Crystal; Symmetry; Case; Method; Remark; Result
R-3c LaAlO3(11-20) on Fd-3m Ge(100); -; -; ML-r2SCAN+rVV10; this method failed a lab check; work of separation 1.08 J/m²
MgAg (110) (Pm3̄m) on a Na₂Se (111) (Fm3̄m) substrate; -; -; ML-r2SCAN+rVV10; this method failed a lab check; work of separation 0.41 J/m²
MnRu₄Ta₅; P6̄2m; -; ML-r2SCAN; -; bulk modulus 262 GPa
Br₃Ca₂Cl₄Cs₃; Immm; -; ML-r2SCAN+rVV10; -; hole effective mass 4.6 m_0
As₄Cd₄Ge₄S₃Se (010) surface; Cm; -; ML-r2SCAN; -; γ_surf 0.57 J/m²
InAs₁₋ₓPₓ (x = 0.5625)/GaP heterojunction, coherently strained to (110)-oriented InP; -; -; ML-HSE06+SOC; this method failed a lab check; CBM of the second layer relative to the first layer 0.09 eV
BHf₃N₂; Cmcm; paired Hf-on-B and B-on-Hf antisites, charge: 0; ML-r2SCAN; -; ΔE for site exchange of a nearby atom pair 7.77 eV
Li₆O₂₀Te₄W₃; C2/c; V_{Te} center; ML-r2SCAN with HSE06 band edges; further charges may be stable; (0/-1) CTL above the VBM 1.82 eV